Predictions of a model fitted to DFT for known or invented materials (not simulated directly)

Calculations on Zr4NiZn2Ga (R-3m) with ML-r2SCAN meta-GGA yield a reflectance at a wavelength of 550 nm of 52 %. With ML-r²SCAN shifted to the HSE06 gap, we obtain for barium metatantalate (BaTa2O6) (Pmma) a direct absorption coefficient at 589 nm of 0 per μm. With ML-r²SCAN+rVV10 shifted to the HSE06 gap, we obtain for Ba2BiI (C2/c) a refractive index n (λ → ∞) of 2.6. With ML-r²SCAN+U, we obtain for Sr8Ta4FeRh3O24 (P3) a volume dependence of the magnetic moment, ∂ln m/∂ln V of 0.1.